Output of a DFT surrogate for known or invented materials

We ran ML-DFT-r2SCAN on S4PtRu (F-43m) and found that its electrical resistivity times electron MFP is 50.1 ×10⁻¹⁶ Ω m².
When Cd3NiCa2Sb4 (#115) is calculated with ML-DFT-r2SCAN, the electrical resistivity times electron MFP is 26.8 ×10⁻¹⁶ Ω m².
When FePd5Ni2 (Pbam) is calculated with ML-DFT-r2SCAN, the electrical resistivity times electron MFP is 11.8 ×10⁻¹⁶ Ω m².
When La6Si3Ag8Pt (#158) is calculated with ML-DFT-r2SCAN, the electrical resistivity times electron MFP is 41.7 ×10⁻¹⁶ Ω m².
When CrTeN4 (#10) is calculated with ML-r2SCAN+rVV10, the electrical resistivity times electron MFP is 104 ×10⁻¹⁶ Ω m².
When ordered Hf0.5Ti1.5Cu (#99) is calculated with ML-DFT-r2SCAN, the electrical resistivity times electron MFP is 18.7 ×10⁻¹⁶ Ω m².
When RhSr2GeC (#123) is calculated with ML-DFT-r2SCAN, the electrical resistivity times electron MFP is 17.5 ×10⁻¹⁶ Ω m².
When Ga2FePd (#63) is calculated with ML-DFT-r2SCAN, the electrical resistivity times electron MFP is 17.5 ×10⁻¹⁶ Ω m².
When CuCoCaGe2 (#166) is calculated with ML-DFT-r2SCAN, the electrical resistivity times electron MFP is 22.3 ×10⁻¹⁶ Ω m².
We ran ML-DFT-r2SCAN on Ti6CuIn2 (P2) and found that its electrical resistivity times electron MFP is 36.0 ×10⁻¹⁶ Ω m².
When ScPtGaSi (Cmc21) is calculated with ML-DFT-r2SCAN, the electrical resistivity times electron MFP is 20.8 ×10⁻¹⁶ Ω m².
When SnPdSe4 (#12) is calculated with ML-r2SCAN+rVV10, the electrical resistivity times electron MFP is 242 ×10⁻¹⁶ Ω m².
We ran ML-DFT-r2SCAN on Sc12InFe2Si8Ru (Pmm2) and found that its electrical resistivity times electron MFP is 38.8 ×10⁻¹⁶ Ω m².
When ordered Zr0.25Ti0.75Co (#123) is calculated with ML-DFT-r2SCAN, the electrical resistivity times electron MFP is 12.3 ×10⁻¹⁶ Ω m².
We ran ML-DFT-r2SCAN on Ca3Fe4Sn (Cmcm) and found that its electrical resistivity times electron MFP is 33.1 ×10⁻¹⁶ Ω m².
When Ga4Nb2Dy (#139) is calculated with ML-DFT-r2SCAN, the electrical resistivity times electron MFP is 19.2 ×10⁻¹⁶ Ω m².
When Ru3Ni3Co12Nb3Pr7 (#216) is calculated with ML-DFT-r2SCAN, the electrical resistivity times electron MFP is 38.6 ×10⁻¹⁶ Ω m².
When Li7Ni3B8 (P6/mmm) is calculated with ML-DFT-r2SCAN, the electrical resistivity times electron MFP is 25.4 ×10⁻¹⁶ Ω m².
When SbPt2Te2 (#194) is calculated with ML-r2SCAN+rVV10, the electrical resistivity times electron MFP is 19.6 ×10⁻¹⁶ Ω m².
We ran ML-DFT-r2SCAN on AlSc3Ge2 (#62) and found that its electrical resistivity times electron MFP is 29.8 ×10⁻¹⁶ Ω m².
When La9AgIr5Pt2 (Cmmm) is calculated with ML-DFT-r2SCAN, the electrical resistivity times electron MFP is 26.0 ×10⁻¹⁶ Ω m².
When BiAu4Sb (#216) is calculated with ML-DFT-r2SCAN, the electrical resistivity times electron MFP is 22.1 ×10⁻¹⁶ Ω m².
When SrAuPtS3 (#63) is calculated with ML-r2SCAN+rVV10, the electrical resistivity times electron MFP is 40.1 ×10⁻¹⁶ Ω m².
We ran ML-DFT-r2SCAN on Mg4AgGe (C2/c) and found that its electrical resistivity times electron MFP is 19.1 ×10⁻¹⁶ Ω m².